Surrogate-model predictions

1. Pm-3n Mo3Ga(100) on P63/mmc Ho(10-10): estimated r2SCAN+rVV10 work of separation 3.61 J/m²
2. Au(001) on Ni2Si(210) (Co2Si structure): estimated r2SCAN+rVV10 (remark: this method has passed no lab check, and failed one on pairs that react) work of separation 2.89 J/m²
3. cubic CsHgF3 (100)/cubic Li3Sb (100) interface: estimated r2SCAN+rVV10 work of separation 2.88 J/m²
4. TaN (10-10) (P-62m)/L12 ThRh3 (111) interface: estimated r2SCAN+rVV10 work of separation 4.81 J/m²
5. AlB2-type ThNi2 (10-11)/orthorhombic V3B4 (112) interface: estimated r2SCAN+rVV10 work of separation 3.75 J/m²
6. cubic RbCaF3 (110)/cubic CsBr (110) interface: estimated r2SCAN+rVV10 work of separation 0.61 J/m²
7. orthorhombic PtGe2 (010)/face-centered cubic Ag (110) interface: estimated r2SCAN+rVV10 work of separation 1.76 J/m²
8. Pm-3m Pd3Sn(111) on Fm-3m Pt(110): estimated r2SCAN+rVV10 work of separation 3.33 J/m²
9. α-Ta (110)/orthorhombic TcP3 (100) interface: estimated r2SCAN+rVV10 (remark: this method failed a lab check: work of separation) work of separation 4.14 J/m²
10. cubic Nb3Ge (100)/cubic PbTe (100) interface: estimated r2SCAN+rVV10 (remark: this method failed a lab check: work of separation) work of separation 1.84 J/m²
11. monoclinic TaSb2 (10-1)/rhombohedral ZnCO3 (10-14) interface: estimated r2SCAN+rVV10 (remark: this method failed a lab check: work of separation) work of separation 0.35 J/m²
12. tetragonal MnGa (001)/rhombohedral Sr2NI (0001) interface: estimated r2SCAN+rVV10 (remark: this method failed a lab check: work of separation) work of separation 0.47 J/m²
13. cubic Laves phase ZrW2 (100)/cubic LaSb (100) interface: estimated r2SCAN+rVV10 work of separation 2.37 J/m²
14. hexagonal Co (0001)/orthorhombic CaBr2 (010) interface: estimated r2SCAN+rVV10 (remark: this method failed a lab check: work of separation) work of separation 0.68 J/m²
15. cubic Ir3Ge7 (110)/tetragonal Nb5Si3 (110) interface: estimated r2SCAN+rVV10 work of separation 3.72 J/m²
16. body-centered tetragonal In (110)/B2 HoRh (100) interface: estimated r2SCAN+rVV10 work of separation 3.34 J/m²